Learned estimates of DFT results for possibly hypothetical materials (not calculations)

BaRhAu₂Sn (I4̄m2) by ML-DFT-r2SCAN => bulk modulus B0 80 GPa
Al₄C₂SeS (Cm), sulfur-on-aluminum antisite defect by ML-DFT-HSE06 (remark: further charges may be stable) => trap level Et − Ev (0/+1) 0.99 eV
glassy Sc₁₃.₈Ge₁₁.₃Al₁₀.₉Sr₅.₉O₄₃.₆N₁₄.₅ by ML-r2SCAN+rVV10 (remark: a learned potential made the glass) => density 3.99 g/cm³
Y₆Mg₂Te₅S₆ (I4̄m2) by ML-r2SCAN+rVV10 => isotropic average of the lattice thermal conductivity tensor at 300 K without isotopic disorder (phonon Boltzmann equation, r2SCAN meta-GGA) 2.87 W/mK
Ba3RhC4 (C2/m), (010) surface by ML-DFT-r2SCAN => work function 2.04 eV
amorphous Ta34Si31Sc21Mg14 oxide by ML-DFT-HSE06 (remark: a learned potential made the glass) => predicted electronic band gap taking tail states into account 5.10 eV
largely disordered SiMg/amorphous HfO₂ by ML-DFT-r2SCAN (remark: a learned potential made the glass; this method failed a lab check) => effective work function (EWF) 3.40 eV
Al5GeO2N5 (P63mc), interstitial Al by ML-r2SCAN with HSE06 band edges (remark: further charges may be stable) => trap level Et − Ev (0/+1) 3.97 eV
SrTiO₃/PbHfO₃ heterostructure, coherently strained to (001)-oriented NaSbO₃ by an ML model of a dielectric-dependent hybrid + spin-orbit coupling (remark: this method failed a lab check) => Ev(SrTiO₃) - Ev(PbHfO₃) -0.74 eV
amorphous Ta56Nb22Zr14Ga8 oxide by ML-r2SCAN+rVV10 (remark: a learned potential made the glass) => density 6.36 g/cm³
Ti₁₅CoC₁₆(130) slab (Cmm2) by ML-DFT-r2SCAN => surface formation energy 1.91 J/m2
RhSi on top of GaN(0001̄) by ML-DFT-r2SCAN => interface energy per unit area 1.53 J/m2